# A fitted model's guesses for real and hypothetical materials

When Ca3Ge2Sb4 (P-1, no. 2) is calculated with ML-HSE06, the predicted Eg is 0.58 eV.
We ran ML-HSEsol on Zn16Hg8Pd8TeSe31 (Cm, no. 8) and found that its formation energy from the elements is -0.54 eV atom⁻¹.
We ran ML-r²SCAN+rVV10 on Hf0.47Al0.39Ba0.14Ox glass (remark: a learned potential made the glass) and found that its volumetric mass density is 6.62 g/cm³.
We ran ML-r²SCAN with HSE06 band edges on the Co2Si/Si(001) contact, with segregated Pt (remark: this method failed a lab check) and found that its electron Schottky barrier is 0.71 eV.
We ran ML-r²SCAN+rVV10 on amorphous Al38Si34Hf28 oxide (remark: a learned potential made the glass) and found that its Young's modulus is 110 GPa.
When a film of AuZn(110) (Pm-3m) on NbP(101) (I41md) is calculated with ML-r²SCAN+rVV10 (remark: this method failed a lab check), the work of separation is 2.48 J m⁻².
When Cu3B2O6 (P6/m, no. 175) is calculated with ML-r²SCAN+U and HSE06, the low-frequency dielectric constant is 6.37.
We ran ML-r2SCAN on Sn2Ag2Te3 (I-43m, no. 217) and found that its r2SCAN-calculated ε_inf is 18.2.
We ran ML-HSE06 on In2Te5 (C2/c, no. 15) and found that its high-frequency dielectric constant is 11.2.
When GaTl2LiF6 (Fm-3m, no. 225) is calculated with ML-r2SCAN, the shear modulus μ is 23.4 GPa.
When a film of In(101) (I4/mmm) on In6WO12(0001) (R-3) is calculated with ML-r²SCAN+rVV10 (remark: this method failed a lab check), the work of separation is 0.72 J m⁻².
When the (01-12) surface of Y2SbTe (R-3m) is calculated with an ML model of the study of adsorption in HSE06 (starting from r²SCAN's structures), the E_ads(H) from HSE06 is -0.38 eV.
We ran ML-r²SCAN+rVV10 on 1L-BiOCl in contact with Rh(111) and found that its work of separation without relaxation is 0.57 J m⁻².
We ran ML-r²SCAN+rVV10 on a film of Co2Si(100) (Pnma) on CdSe(10-10) (P63mc) (remark: this method failed a lab check) and found that its work of separation is 1.93 J m⁻².
We ran ML-r2SCAN on the V impurity in Ni at T = 650 K and found that its ΔG_seg (bulk → GB) is -0.19 eV.
When the BaTe3(001) (P-421m)/InSe(0001) (P63/mmc) interface is calculated with ML-r²SCAN+rVV10 with HSE06 band edges, the hole barrier from BaTe3 into InSe is -0.66 eV.